formula; symmetry; theory; bulk modulus B [GPa]
YTeS; No. 63; ML-r2SCAN+rVV10; 51
SrPd2Sn2; P4/nmm; ML-DFT-r2SCAN; 81